Neural-network predictions for real and hypothetical materials

When N on S's site in ZnS (P63mc) is calculated with ML-r²SCAN with HSE06 band edges (remark: further charges may be stable), the (-1/0) defect level above the top of the valence band is 0.42 eV.

When a Co2Si/AlGaN2(10-10) Schottky contact is calculated with ML-r²SCAN, the γ_int is 2.37 J/m2.

When a neutral V_S center in In5CuS8 (C2, no. 5) (S-rich) is calculated with ML-r²SCAN+rVV10, the formation enthalpy is 1.67 eV.

When AuZr4S8 (F-43m, no. 216) is calculated with ML-r²SCAN+rVV10, the bulk modulus B_0 is 67 GPa.

We ran ML-r²SCAN+rVV10 on P-6m2 WC(11-20) with an Im-3m Nb(110) overlayer, coincidence cell 3 (remark: this method failed a lab check) and found that its W_sep is 5.31 J/m2.

We ran ML-r²SCAN+rVV10 with HSE06 band edges on Immm K2PtS2(001) on I4/mcm Ba3SiO5(110) and found that its hole barrier from K2PtS2 into Ba3SiO5 is 0.92 eV.

We ran ML-r²SCAN on Fr3K2Mg2IO8 (Pm, no. 6) and found that its hole mass is 6.4 m0.

We ran ML-r²SCAN+rVV10 on Dy2Th2Al2Cu10Hg (P4mm, no. 99) and found that its shear elastic modulus is 39.9 GPa.

We ran ML-r²SCAN+rVV10 on BaSrCdP2 (Cmc2_1, no. 36) and found that its E_form is -1.13 eV/atom.

We ran ML-r²SCAN on La2PdAu3Zn4 (P-4m2, no. 115) and found that its shear elastic modulus is 15.0 GPa.

When SrAl2Se2Te2 (Cccm) is calculated with ML-r²SCAN+rVV10, the conduction-band effective mass is 0.43 m0.

When NaCuO2 (R-3m, no. 166) is calculated with ML-r²SCAN+U, the predicted band-gap energy is 1.09 eV.